Machine-learning estimates, not calculations

Crystal, Space group, System, Functional, Remark, Result
theta-Al2O3, C2/m, vacancy left by a missing O atom with an interstitial Ni atom as its nearest neighbour, surrogate HSE06, shallow levels aren't counted, thermodynamic +3/+2 level above the valence band 1.76 eV
zinc-blende InP, F-43m, C at an In site paired with interstitial F, surrogate HSE06, shallow levels aren't counted, thermodynamic +2/+1 level above the valence band 0.12 eV
wurtzite AlN, -, Se on N's site next to a vacancy of Al, estimated HSE06, shallow levels aren't counted, E(+2/+1) − E_VBM 1.59 eV
wurtzite BeO, -, As on O's site next to La on Be's site, estimated HSE06, shallow levels aren't counted, +4/+3 thermodynamic level (from VBM) 0.41 eV
germanium, -, interstitial C next to interstitial Li, surrogate HSE06, shallow levels aren't counted, location of ε(+1/0) above the valence band edge 0.37 eV
rutile GeO2, P42/mnm, nearest-neighbour pair of Al at a site normally held by Ge and the Sc-on-Ge substitution, estimated HSE06, shallow levels aren't counted, thermodynamic charge transition level (-1/-2) from the valence band 1.16 eV
polar orthorhombic HfO2, -, Ba on Hf's site next to Ta on Hf's site, ML-predicted HSE06, shallow levels aren't counted, energy of the -3/-4 transition above the valence band top 5.48 eV
bixbyite In2O3, -, single Y atom replacing In next to the Be_In substitutional defect, surrogate HSE06, shallow levels aren't counted, E(+1/0) − E_VBM 0.94 eV
HfZrO4, Pc, "extra, interstitial N atom beside a Mn atom at an interstitial site, an ordered alloy", surrogate HSE06, shallow levels aren't counted, thermodynamic +3/+2 level above the valence band 1.97 eV
"crystalline InGaZnO4, with Ga and Zn ordered in rows", -, nearest-neighbor pair of a Mn_Zn substitution and beryllium in place of one zinc atom, surrogate HSE06, shallow levels aren't counted, ε(+3/+2) above the valence band maximum 0.05 eV
bulk 2H-MoS2, -, F_S-I_S complex, ML-predicted HSE06, shallow levels aren't counted, transition level above valence band (+2/+1) 0.14 eV
4H-SiC, -, "nearest-neighbor pair of an extra, interstitial Cr atom and a Mg atom occupying a C site", ML-HSE06, shallow levels aren't counted, transition level above valence band (+3/+2) 0.13 eV